Surrogate-model predictions

crystal  functional  remark  work of interfacial separation [J m-2]
P4/mmm Ba2Nb5O9(001) on Fdd2 Ba3P4(100)  surrogate r²SCAN+rVV10  this method failed a lab check: work of separation  0.93
film of α-Ti3AlC2 (0001) on rhombohedral Sr3P2O8 (0001)  surrogate r²SCAN+rVV10  this method failed a lab check: work of separation  0.67
Pm-3m TaIr3(111) on I41/amd YSi2(001)  surrogate r²SCAN+rVV10  -  3.98
film of fcc Cu (100) on orthorhombic CaH2 (001)  surrogate r²SCAN+rVV10  this method failed a lab check: work of separation  1.28
film of cubic LaCd (100) on monoclinic AlNbO4 (001)  surrogate r²SCAN+rVV10  this method failed a lab check: work of separation  1.22
Fm-3m Ir2P(110) on P63/mmc Hf(10-11)  surrogate r²SCAN+rVV10  -  4.92
film of TiO2 (101) (P42/mnm) on hexagonal WSe2 (0001)  surrogate r²SCAN+rVV10  -  0.34
Pm-3m FeNi3(111) on Pm-3m NdB6(111)  surrogate r²SCAN+rVV10  -  2.97
film of MgCu2-type YNi2 (110) on cubic V3Sb (110)  surrogate r²SCAN+rVV10  -  5.49
film of tetragonal W2B (101) on tetragonal FeNi (001)  surrogate r²SCAN+rVV10  -  5.07
Pm-3m Ni3Si(110) on Fm-3m Cu(100)  surrogate r²SCAN+rVV10  -  4.18
film of cubic BaSnO3 (100) on hexagonal SrCuAs (10-10)  surrogate r²SCAN+rVV10  -  1.61
Fm-3m Pt(100) on P63/mmc Ta4AlC3(0001)  surrogate r²SCAN+rVV10  -  6.64
film of cubic RuAl (100) on hexagonal WC (10-11)  surrogate r²SCAN+rVV10  -  5.84
film of CrB-type NiB (110) on tetragonal NbAs (103)  surrogate r²SCAN+rVV10  -  2.59
Pm-3m NdZn(100) on P63/mmc Ti(10-10)  surrogate r²SCAN+rVV10  -  3.11